Estimates from a network trained on simulations for known or invented materials (not calculations)

| crystal | symmetry | theory | density [g/cm³] |
|---|---|---|---|
| Y7GaAs4P4 | Pmm2 | ML-r2SCAN+rVV10 | 5.0 |